Task: estimate the ML-r²SCAN result for Ag3BeF5 [I4/mcm].
Answer: m*_DOS,h 11.7 m_e

Q: What does ML-r2SCAN+rVV10 give for C7H13NB2 [P1]?
A: The m*_DOS,h is 8.0 m_e.

Task: estimate the ML-r2SCAN+rVV10 result for F8H14O2Si10 [P-1].
Answer: m*_DOS,h 4.6 m_e

Q: What does ML-r²SCAN give for O5TaV [Pnma]?
A: The m*_DOS,h is 4.7 m_e.